Estimated by a model fitted to DFT

Formula	Theory	Remark	Result
cubic HfRu(100)/tetragonal Cu₂ZnGeS₄(001) stack	estimated r²SCAN+rVV10	this method failed a lab check: work of separation	separation work 2.89 J/m^2
P63/mmc Sr(0001) on P-3m1 Sc2C(0001)	estimated r²SCAN+rVV10	-	separation work 1.43 J/m^2
orthorhombic CoB(110)/rhombohedral RbLuS₂(101̄4) stack	estimated r²SCAN+rVV10	this method failed a lab check: work of separation	separation work 1.33 J/m^2
tetragonal TaTe₄(110)/tetragonal Ta₃B₂(100) stack	estimated r²SCAN+rVV10	-	separation work 2.63 J/m^2
orthorhombic GaO₂H(100)/cubic PbSe(111) stack	estimated r²SCAN+rVV10	-	separation work 0.26 J/m^2
Pbcn FeAl3Si2(001) on Pnma SrSnO3(101)	estimated r²SCAN+rVV10	this method failed a lab check: work of separation	separation work 2.68 J/m^2
P63/mmc Mg(0001) on Fm-3m PbSe(111)	estimated r²SCAN+rVV10	this method failed a lab check: work of separation	separation work 0.41 J/m^2
Zn(0001) on ZnAl2O4(001) (spinel structure)	estimated r²SCAN+rVV10	this method failed a lab check: a work of adhesion's change between two substrates	ideal work of separation (W_sep) 0.48 J/m^2
tetragonal BaS₃(100)/rhombohedral CsICl₂(112̄0) stack	estimated r²SCAN+rVV10	-	separation work 0.29 J/m^2
tetragonal V₃S(110)/cubic ScNi₂(100) stack	estimated r²SCAN+rVV10	-	separation work 3.07 J/m^2
P63/mmc PdTe(10-10) on Fm-3m CrN(100)	estimated r²SCAN+rVV10	this method failed a lab check: work of separation	separation work 0.81 J/m^2
cubic ThRh₃(111)/cubic Co(111) stack	estimated r²SCAN+rVV10	-	separation work 3.75 J/m^2